| Formula | Symmetry | Case | Functional | Result |
|---|---|---|---|---|
| orthorhombic Zr3GeC | Cmcm, #63 | - | ML-r²SCAN | isochoric specific heat at 298 K 0.306 J/(g K) |
| monoclinic CaMnZnP2 | P21/c, #14 | - | ML-r²SCAN shifted to the HSE06 gap | onset of direct absorption at 1 per μm 1.85 eV |
| rhombohedral Ba2Pd2Rh15 | R-3m, #166 | neutral vacancy on the rhodium sublattice, Rh-rich limit | ML-r²SCAN | change of net moment 0.00 μB |
| Ti3GeSe8 | C222 | - | ML-r²SCAN | electron polaron mass 0.58 m_e |